Estimates for ideal, clean interfaces

HoMg(100) [Pm$\bar{3}$m] on a TaN(100) [Fm$\bar{3}$m] substrate / estimated r²SCAN+rVV10 / work of separation W$_{sep}$: 2.45 J/m²
BaF$_2$(110) [Fm$\bar{3}$m] on a Nd$_2$O$_2$S(0001) [P$\bar{3}$m1] substrate / estimated r²SCAN+rVV10 / work of separation W$_{sep}$: 0.62 J/m²
MoO$_2$(100) [P4$_2$/mnm] on a ZrO$_2$(001) [P4$_2$/nmc] substrate / estimated r²SCAN+rVV10 (remark: this method failed a lab check: work of separation) / work of separation W$_{sep}$: 0.59 J/m²
Pb(111) on a SrMoO$_4$(001) substrate / estimated r²SCAN+rVV10 (remark: this method failed a lab check: a work of adhesion's change between two substrates) / work of separation W$_{sep}$: 0.35 J/m²
BaCu$_4$S$_3$(010) [Cmcm] on an AgScSe$_2$(10$\bar{1}$0) [P$\bar{3}$m1] substrate / estimated r²SCAN+rVV10 / work of separation W$_{sep}$: 0.51 J/m²
Fm-3m KCl(100) on Fm-3m CaS(100) / estimated r²SCAN+rVV10 / work of separation W$_{sep}$: 0.27 J/m²
YCo$_5$(0001) [P6/mmm] on a TaB$_2$(0001) [P6/mmm] substrate / estimated r²SCAN+rVV10 / work of separation W$_{sep}$: 5.08 J/m²
Fm-3m Co2FeAl(100) on I4/mmm Pt2Si(100) / estimated r²SCAN+rVV10 / work of separation W$_{sep}$: 3.67 J/m²
WN(10$\bar{1}$0) [P$\bar{6}$m2] on a Ti$_2$AlC(0001) [P6$_3$/mmc] substrate / estimated r²SCAN+rVV10 / work of separation W$_{sep}$: 4.6 J/m²
Xe(111) [Fm$\bar{3}$m] on a Bi$_2$Te$_3$(0001) [R$\bar{3}$m] substrate / estimated r²SCAN+rVV10 / work of separation W$_{sep}$: 0.18 J/m²
GeTe(110) [Fm$\bar{3}$m] on a Gd$_3$NbO$_7$(100) [Cmcm] substrate / estimated r²SCAN+rVV10 / work of separation W$_{sep}$: 0.84 J/m²
Hf(10$\bar{1}$1) [P6$_3$/mmc] on a CoGe(100) [C2/m] substrate / estimated r²SCAN+rVV10 / work of separation W$_{sep}$: 4.8 J/m²
Hf(0001) on a W-ended WC(0001) substrate / estimated r²SCAN+rVV10 (remark: this method has passed no lab check, and failed one on pairs that react) / work of separation W$_{sep}$: 4.66 J/m²
CsAu(110) [Pm$\bar{3}$m] on a CuI(110) [F$\bar{4}$3m] substrate / estimated r²SCAN+rVV10 / work of separation W$_{sep}$: 0.43 J/m²
Ta$_2$Se$_3$(10$\bar{1}$) [P2$_1$/m] on a SrO$_2$(001) [I4/mmm] substrate / estimated r²SCAN+rVV10 (remark: this method failed a lab check: work of separation) / work of separation W$_{sep}$: 0.35 J/m²
Pd$_3$Sn(111) [Pm$\bar{3}$m] on a SrAg$_5$(0001) [P6/mmm] substrate / estimated r²SCAN+rVV10 / work of separation W$_{sep}$: 2.42 J/m²
Fm-3m ThSe(100) on P-6m2 WC(10-10) / estimated r²SCAN+rVV10 / work of separation W$_{sep}$: 3.7 J/m²
CoPt(101) [P4/mmm] on a NdTe(100) [Fm$\bar{3}$m] substrate / estimated r²SCAN+rVV10 / work of separation W$_{sep}$: 2.26 J/m²
Ti$_3$InN(111) [Pm$\bar{3}$m] on a TiC(100) [Fm$\bar{3}$m] substrate / estimated r²SCAN+rVV10 / work of separation W$_{sep}$: 3.16 J/m²
Li$_2$S(110) [Fm$\bar{3}$m] on a BiFeO$_3$(11$\bar{2}$0) [R3c] substrate / estimated r²SCAN+rVV10 / work of separation W$_{sep}$: 1.65 J/m²
WC(11$\bar{2}$0) [P$\bar{6}$m2] on a ZrO$_2$(001) [P4$_2$/nmc] substrate / estimated r²SCAN+rVV10 (remark: this method failed a lab check: work of separation) / work of separation W$_{sep}$: 2.24 J/m²
P63/mmc Ru(0001) on P43212 Cu2S(101) / estimated r²SCAN+rVV10 (remark: this method failed a lab check: work of separation) / work of separation W$_{sep}$: 2.42 J/m²
P42/mnm MgF2(110) on P42/mnm MgH2(110) / estimated r²SCAN+rVV10 / work of separation W$_{sep}$: 1.59 J/m²
SmRh(111) [Pm$\bar{3}$m] on a Bi$_2$Te$_3$(0001) [R$\bar{3}$m] substrate / estimated r²SCAN+rVV10 (remark: this method failed a lab check: work of separation) / work of separation W$_{sep}$: 1.94 J/m²